Estimated by a model fitted to DFT

Task: estimate the ML-predicted r2SCAN+rVV10 result for Fe3C(010) (Pnma) on a TiSe(10-10) (P63/mmc) substrate.
Answer: work of separation 2.44 J m⁻²

Task: estimate the ML-predicted r2SCAN+rVV10 result for Cmcm YGe(001) on R-3m Cs2O(0001) (remark: this method failed a lab check: work of separation).
Answer: work of separation 0.33 J m⁻²

Task: estimate the ML-predicted r2SCAN+rVV10 result for C2/c Ta2O5(111) on I-42m Zr3GeO8(001).
Answer: work of separation 1.51 J m⁻²

Task: estimate the ML-predicted r2SCAN+rVV10 result for Cmcm TiSi2(010) on Pm-3m HoMg(100).
Answer: work of separation 3.14 J m⁻²